ML estimates for materials that may not exist (not calculations).

compound, space group, theory, result
Gd₄B₅Na₃O₂₄, "P1, No. 1", ML-r2SCANh, electronic part of the relative permittivity (ε_el) 2.70
Gd₇YGa₈O₂₄, "Cm, No. 8", ML-r2SCAN meta-GGA, electronic part of the relative permittivity (ε_el) 4.37
NaAg₄F₅, "I4/m, No. 87", ML-r2SCAN meta-GGA, high-frequency dielectric constant ε_∞ (r2SCAN) 3.97
Tl₂Co₃F₈, "C2/m, No. 12", ML-HSE06 hybrid DFT, electronic part of the relative permittivity (ε_el) 2.57
Y₂MnCu₂SiSe₇, "I4̄2m, No. 121", ML-r2SCAN meta-GGA, high-frequency dielectric constant ε_∞ (r2SCAN) 8.5
Tl2SiTe2Se, P21/c, ML-r2SCAN meta-GGA, high-frequency dielectric constant ε_∞ (r2SCAN) 9.2
Sr₃AlSb₃, "Cmce, No. 64", ML-r2SCAN meta-GGA, high-frequency dielectric constant ε_∞ (r2SCAN) 9.1
rhombohedral EuOF, -, ML-r2SCAN and HSE06, electronic part of the relative permittivity (ε_el) 3.32
Mg₂ZnAs₂, "P3m1, No. 156", ML-HSE06 hybrid DFT, electronic part of the relative permittivity (ε_el) 10.6
NaH2SI, Pmma, ML-r2SCAN and r2SCAN+rVV10, electronic part of the relative permittivity (ε_el) 2.92
pyrochlore Lu₂Sn₂O₇, -, ML-HSE06 hybrid DFT, electronic part of the relative permittivity (ε_el) 3.87
Ba₃NiFe₂O₉, "P6₃/mmc, No. 194", ML-r2SCAN+U and PBEsol+U, electronic part of the relative permittivity (ε_el) 9.2
TlIn₂As₃Se₁₂, "C2, No. 5", ML-r2SCAN meta-GGA, high-frequency dielectric constant ε_∞ (r2SCAN) 7.58
YBeInS₄, "Imma, No. 74", ML-r2SCAN meta-GGA, electronic part of the relative permittivity (ε_el) 6.32
Rb₃SmSb₂, "Ibam, No. 72", ML-r2SCAN meta-GGA, electronic part of the relative permittivity (ε_el) 5.40
Bi₁₂HfO₂₀, "Pbam, No. 55", ML-HSE06 hybrid DFT, electronic part of the relative permittivity (ε_el) 5.40
CoPO₃, "R3̄, No. 148", ML-r2SCAN meta-GGA, high-frequency dielectric constant ε_∞ (r2SCAN) 3.55
KAg₂CrCl₆, "R3, No. 146", ML-HSE06 hybrid DFT, electronic part of the relative permittivity (ε_el) 3.38
CaScO(BO₃), "P6₃, No. 173", ML-HSE06 hybrid DFT, electronic part of the relative permittivity (ε_el) 3.17
SiAsSe, "P1̄, No. 2", ML-r2SCAN and r2SCAN+rVV10, electronic part of the relative permittivity (ε_el) 7.28
SrGa₂Se₄, "Ama2, No. 40", ML-HSE06 hybrid DFT, electronic part of the relative permittivity (ε_el) 5.66
Cs2Tl8LuFe9Ge10O40, P-4, ML-HSE06 hybrid DFT, electronic part of the relative permittivity (ε_el) 3.45
YGa₇N₈, "Cm, No. 8", ML-r2SCAN meta-GGA, electronic part of the relative permittivity (ε_el) 5.74
ScGa7P8, P1, ML-r2SCANh, electronic part of the relative permittivity (ε_el) 9.0
Li₃Ca₂C₆O₆N₆F, "R3, No. 146", ML-HSE06 hybrid DFT, electronic part of the relative permittivity (ε_el) 2.92
KNb₃O₆(TiO₃)₂, "R32, No. 155", ML-r2SCANh, electronic part of the relative permittivity (ε_el) 4.26
ScCd₂In₂GaSe₈, "P1̄, No. 2", ML-r2SCAN and PBEsol+U, electronic part of the relative permittivity (ε_el) 7.60
SrAl₂O₄, "P2₁/m, No. 11", ML-r2SCAN+U and HSE06, electronic part of the relative permittivity (ε_el) 2.97
Y₆UO₁₂, "R3̄, No. 148", ML-HSE06 hybrid DFT, electronic part of the relative permittivity (ε_el) 3.87
Ga₂SSe₂, "R3m, No. 160", ML-r2SCAN and r2SCAN+rVV10, electronic part of the relative permittivity (ε_el) 6.57
SnPb3Se4, Pm, ML-HSE06 hybrid DFT, electronic part of the relative permittivity (ε_el) 13.7
Ba₆La₆Mg₃Zr₉B₂O₃₉, "P1, No. 1", ML-r2SCAN meta-GGA, electronic part of the relative permittivity (ε_el) 4.34